Estimates, from a fitted model

The accepted ML-estimated volume per atom of CrOPRe is 10.8 Å³.
The accepted ML-estimated volume per atom of H5ClO4 is 10.3 Å³.
The accepted ML-estimated volume per atom of AlH3NF3 is 8.1 Å³.
The accepted ML-estimated volume per atom of RbCo3As3O10F4 is 14.2 Å³.
The accepted ML-estimated volume per atom of Ba2GeSe2S2 is 29 Å³.
The accepted ML-estimated volume per atom of Cu4Si2NiSe7 (#5) is 21 Å³.
The accepted ML-estimated volume per atom of H5C6I0.9Br0.1O is 12.2 Å³.
The accepted ML-estimated volume per atom of GaO2F6 is 13.8 Å³.
The accepted ML-estimated volume per atom of Sr2Si3Ni3PbO12 (#14) is 12.9 Å³.